Crystal	Space group	Case	Functional	Remark	Result
monolayer HfSe₂ supported on Pt(111)	-	-	ML-r²SCAN+rVV10 with HSE06 band edges	this method failed a lab check	electron Schottky barrier 0.49 eV
amorphous Si49In41B10 oxide	-	-	ML-r²SCAN+rVV10	a learned potential made the glass	mass density (ρ) 4.10 g/cm3
interface of InAsP (6.25% P) with InP, pseudomorphic on In₀.₈₇₅Al₀.₁₂₅As(110)	-	-	ML-HSE06 with spin–orbit coupling	this method failed a lab check	valence band lineup (first layer measured from the second layer) 0.36 eV
cubic NbO(100)/tetragonal SnO₂(100) interface	-	-	ML-r²SCAN+rVV10	this method failed a lab check	interface separation energy 4.17 J/m²
Cd(0001) on Y2O3(110) (bixbyite structure)	-	-	ML-r²SCAN+rVV10	this method failed a lab check	work of interfacial separation per unit area 0.81 J/m²
ScYTe₃	#63	-	ML-r2SCAN	-	isotopically pure average lattice thermal conductivity at 300 K (r2SCAN, BTE) 1.57 W m⁻¹ K⁻¹
aragonite-type PrBO₃	-	zirconium dopant on a praseodymium site (ZrPr)	ML-r²SCAN with HSE06 band edges	further charges may be stable; 4f levels left out	(0/-1) thermodynamic transition level above the valence band edge 5.70 eV
interface of AlAsP (81.25% P) with InGaAs (43.75% In), pseudomorphic on InP(001)	-	-	ML-HSE06 with spin–orbit coupling	this method failed a lab check	valence band lineup (first layer measured from the second layer) -0.58 eV
face-centered cubic Hf(111) surface	-	-	ML-RPBE	-	E_ads(O) from RPBE -3.11 eV
NiV₇TiGe₂	#139	neutral titanium vacancy (Vac_Ti), Ti-rich	ML-r2SCAN	-	ΔEf 2.63 eV
fcc Ni(100)/hexagonal TiB₂(0001) interface, coincidence cell 3	-	-	ML-r²SCAN+rVV10	this method failed a lab check	interface separation energy 6.02 J/m²
ScLiBaSe₃(001) surface	#63	from the bulk band edges	ML-HSE06	-	ionization potential 5.07 eV
Bi₂O₃	#14	lithium interstitial defect (Liᵢ), in the growth that favours it most	ML-r²SCAN with HSE06 band edges	further charges may be stable	defect formation enthalpy with the Fermi energy at midgap 0.66 eV
CrCuBaS₃	#63	-	ML-HSE06	-	ion-clamped dielectric constant 7.58
Mo₂GaCsO₈	#164	neutral oxygen vacancy (VO), O-rich	ML-r2SCAN	-	ΔEf 4.90 eV
monolayer PtS₂ supported on ZrSiTe	-	-	ML-r²SCAN+rVV10	-	unrelaxed W_sep 0.27 J/m²
Ni(111) in contact with KBr(001) (rock salt type)	-	-	ML-r²SCAN+rVV10 with HSE06 band edges	-	electron Schottky barrier 2.15 eV
SrCa2Mn2H14	I4/mmm	-	ML-HSE06	-	ion-clamped dielectric constant 4.17
interface of GaAsSb (50% Sb) with Al₀.₃₁₂₅Ga₀.₆₈₇₅As₀.₇₅Sb₀.₂₅, pseudomorphic on InP(110)	-	-	ML-HSE06 with spin–orbit coupling	this method failed a lab check	valence band lineup (first layer measured from the second layer) 0.24 eV
largely disordered CuSi electrode on a-Al₂O₃	-	-	ML-r2SCAN	a learned potential made the glass; this method failed a lab check	effective work function 4.18 eV
amorphous Ge–Al–O (23.9 at.% Ge, 11.3 at.% Al and 64.8 at.% O)	-	-	ML-r²SCAN+rVV10	a learned potential made the glass	mass density (ρ) 3.69 g/cm3
monolayer GeSe supported on Rh(110)	-	-	ML-r²SCAN+rVV10	-	unrelaxed W_sep 4.48 J/m²
LaSiNiAsAu	P4/mmm	-	ML-HSE06	-	predicted electronic band gap 0.00 eV
Rh₂MnO₄	#10	-	ML-r²SCAN+U	-	E_form -1.26 eV per atom
amorphous NiWIn (atomic ratio Ni:W:In = 38:36:26)	-	-	ML-r²SCAN with HSE06's shift	a learned potential made the glass; this method failed a lab check	predicted Eg (Tauc) 2.46 eV
low-temperature Li₃AsO₄	-	-	ML-HSE06	-	predicted electronic band gap 6.55 eV
amorphous Si72Nb28 oxynitride with 51% N	-	-	ML-r²SCAN+rVV10	a learned potential made the glass	mass density (ρ) 3.54 g/cm3
InMgSiN₃	#20	neutral indium vacancy (VIn), In-rich	ML-r2SCAN	-	ΔEf 5.94 eV
amorphous Nb–Ti–Te–Mg–O (21.89 at.% Nb, 6 at.% Ti, 1.2 at.% Te, 0.9 at.% Mg and 70.01 at.% O)	-	-	ML-r²SCAN+rVV10	a learned potential made the glass	elastic modulus (E) 76 GPa
CaAg/ZnO(0001) interface	-	-	ML-r²SCAN with HSE06 band edges	this method failed a lab check	electron Schottky barrier -0.28 eV
AgMg(110) in contact with B-terminated Ta₂B(001) (CuAl2 type)	-	-	ML-r²SCAN+rVV10	this method failed a lab check	work of interfacial separation per unit area 2.67 J/m²
amorphous Ga0.6Ca0.4O1.11N0.12 on GaN	-	-	ML-r²SCAN with hybrid band edges	a learned potential made the glass; this method failed a lab check	conduction band offset (CBO, the insulator relative to the semiconductor) 0.70 eV